We used a machine-learned model to estimate what the named method would give for every value below; these are not calculations or measurements. Some random noise has been added.

In this work, the binding energy (positive if they attract) (between neutral defects) for a ruthenium–molybdenum defect pair (Ru_{i}–Mo_{i}) in diamond cubic silicon (Fd-3m, No. 227) at the surrogate HSE06 level is 1.2 eV.
System: the S_Ge-Zr_i associate in α-Ge; functional: surrogate HSE06; pair binding energy (energy cost of separating the pair) for neutral pair from neutral constituents: 1.9 eV.
In surrogate HSE06, the total binding energy associated with the In2Sb2V complex in diamond cubic Si (Fd-3m) (remark: all defects neutral) is about 6.2 eV.
The surrogate HSE06 functional places the neutral-interstitial binding energy for the Ru interstitial attached to a dopant-vacancy complex of composition Se4V in germanium at about 1.4 eV.
With the surrogate HSE06 functional, the binding energy (positive means attraction) for neutral pair from neutral constituents for a defect pair of a Ru-for-Ge substitution and a vanadium interstitial in zinc-blende Si0.5Ge0.5 (an ordered alloy) works out to 1.5 eV.
For interstitial C next to interstitial Nb in diamond-cubic Ge (Fd-3m), the binding energy (positive if they attract) (between neutral defects) expected from surrogate HSE06 is 2.3 eV.
Evaluating the E_b (positive = bound) for neutral defects for a pair made of Si-site Ba and Ge-site Au in zinc-blende Si0.5Ge0.5 (long-range-ordered alloy) with surrogate HSE06 gives 2.0 eV.
Going by surrogate HSE06, the interstitial binding energy (relative to the existing neutral cluster and a distant neutral interstitial, positive if bound) for a vacancy with three C on neighbouring lattice sites in diamond-cubic Ge (Fd-3m) after capturing interstitial Na should be about 3.66 eV.
Density functional theory with surrogate HSE06 puts the interstitial detachment energy (cost of moving the added interstitial far from the cluster, all species neutral) for the B interstitial added to a vacancy with four B on neighbouring lattice sites in diamond cubic Si (Fd$\bar{3}$m, No. 227) at 4.14 eV.
Surrogate HSE06 puts the binding energy Eb for neutral defects (isolated defects minus complex) for an As–H defect pair (As_Ge–H_Ge) in germanium at about 1.45 eV.
The table lists the surrogate HSE06 pairing energy (neutral defects, positive means attraction) for a Cu atom occupying a Si lattice site paired with N in an interstitial position in zinc-blende SiGe (#216, compositionally ordered alloy) as 0.76 eV.
Checked the surrogate HSE06 incremental binding energy (separate cluster and interstitial minus the combined complex, all neutral) for a single Co interstitial held at the dopant-decorated vacancy N3V in diamond cubic elemental silicon (Fd-3m) and got about 1.4 eV.
We consider a S-on-Si substitution adjacent to an O-on-Ge substitution in zinc blende Si$_{0.5}$Ge$_{0.5}$ (F$\bar{4}$3m, ordered alloy), for which the surrogate HSE06 pair binding energy for neutral pair from neutral constituents (positive if bound) is about 1.9 eV.
Question: For Ga on Si's site next to vanadium on Si's site in zinc-blende SiGe (F-43m, an ordered alloy), what is the pairing energy (neutral defects, isolated defects minus complex) in surrogate HSE06? Answer: 1.5 eV.
Q: What is the surrogate HSE06 E_b (neutral defects, energy released on pairing) for P on Ge's site next to Re on Ge's site in diamond-cubic Ge (Fd-3m)? A: 1.6 eV.
